Formula  Symmetry  Case  Functional  Remark  Result
Fe2TiSi  Fm-3m  Si and Ti on each other's sites, charge: 0  ML-DFT-r2SCAN  -  swap energy ΔE_swap for two nearby atoms 2.85 eV
ZrRuB  P-62m  (10-10) slab  ML-DFT-r2SCAN  -  surface energy σ 2.97 J/m²
CsTaAs2  I-42d  -  ML-DFT-r2SCAN  -  r2SCAN electronic dielectric constant 9.1
FrLiZnPo2  I-4m2  -  ML-DFT-r2SCAN  -  r2SCAN electronic dielectric constant 6.90
amorphous Co-Al-W-Ga (21 at.% Al, 21 at.% W and 18 at.% Ga, balance Co)  -  -  ML-DFT-r2SCAN  a learned potential made the glass  energy of formation 0.02 eV atom⁻¹
CaSi2O5  Pnma  (100) slab, from the bulk band edges  ML-DFT-HSE06  -  E_vac − E_VBM 6.47 eV
CaHgC4  Fmmm  -  ML-DFT-r2SCAN  -  ΔEf -0.06 eV atom⁻¹
Pt3Sn(111)/KBr(001) (rock salt structure)  -  -  ML-r2SCAN+rVV10  this method failed a lab check  ideal work of separation 0.45 J/m²
KZr2GePO4  P-3m1  -  ML-DFT-r2SCAN  -  incompressibility 74 GPa
MgS0.25Se0.6875Te0.0625/Ga0.8125In0.1875As interface, strained to GaP0.8125Sb0.1875 (001)  -  -  ML-HSE06 + SOC  this method failed a lab check  valence-band edge of the first layer above that of the second layer -1.50 eV
amorphous Mg0.8Al0.2O1.1/GaN gate stack  -  -  ML-r2SCAN with hybrid band edges  a learned potential made the glass; this method failed a lab check  electron tunneling barrier 1.25 eV
Sb3Y/amorphous SiO2  -  -  ML-DFT-r2SCAN  a learned potential made the glass; this method failed a lab check  effective work function (EWF) 3.98 eV
InSiO  Imm2  -  ML-r2SCAN+rVV10  -  isotopically pure average lattice thermal conductivity at 300 K (r2SCAN, BTE) 8.4 W/mK
CeAuSb2  P4/nmm  (103) slab  ML-r2SCAN+rVV10  -  surface energy σ 0.98 J/m²
Al0.875Ga0.125As0.9375Sb0.0625/Mg0.6875Cd0.3125S interface, strained to InP (001)  -  -  ML-HSE06 + SOC  this method failed a lab check  conduction-band edge of the second layer above that of the first layer -0.17 eV
In0.5Al0.3125Ga0.1875P/In0.125Ga0.875As0.6875Sb0.3125 on GaAs(001)  -  -  ML-HSE06 + SOC  this method failed a lab check  conduction-band edge of the second layer above that of the first layer -0.28 eV